Calculated results with some random noise added

[approximate hybrid DFT (HSE06)] Si, (Sb_Si + Ge_Si) complex: pair binding energy (neutral defects, isolated defects minus complex) = 0.47 eV
[approximate hybrid DFT (HSE06)] beta-Ga2O3 [C2/m], N on O's site next to Zn on Ga's site: pair binding energy (N_O^4+ + Zn_Ga^1- ⇌ (N_O–Zn_Ga)^3+, isolated defects minus complex) = 1.89 eV
[approximate hybrid DFT (HSE06)] α-Al2O3 [R-3c], Hf on Al's site next to Si on Al's site: pair binding energy (Hf_Al^1- + Si_Al^1- ⇌ (Hf_Al–Si_Al)^2-, isolated defects minus complex) = 1.87 eV
[approximate hybrid DFT (HSE06)] 4H-SiC [P63mc, No. 186], (V_C + P_Si) complex: pair binding energy (neutral defects, isolated defects minus complex) = 2.26 eV
[approximate hybrid DFT (HSE06)] monoclinic HfO2 [P21/c, No. 14], (Ca_Hf + C_O) complex: pair binding energy (C_O^4+ + Ca_Hf^2- ⇌ (C_O–Ca_Hf)^2+, isolated defects minus complex) = 2.21 eV
[approximate hybrid DFT (HSE06)] GaN, (Li_i + Li_Ga) complex: pair binding energy (Li_Ga^0 + Li_i^1+ ⇌ (Li_Ga–Li_i)^1+, isolated defects minus complex) = 1 eV
[approximate hybrid DFT (HSE06)] alpha-quartz SiO2 [P3221], Hf on Si's site next to P on Si's site (remark: Hf_Si–P_Si(-1) has rearranged away from the named sites; the host may rearrange around Hf_Si–P_Si(-1)): pair binding energy (Fermi level at the conduction band minimum, isolated defects minus complex) = 1.43 eV